We study Yb<sub>0.95</sub>Gd<sub>0.05</sub>Zn<sub>3</sub>P<sub>3</sub>, whose ML-estimated optical refractive index is 3.75.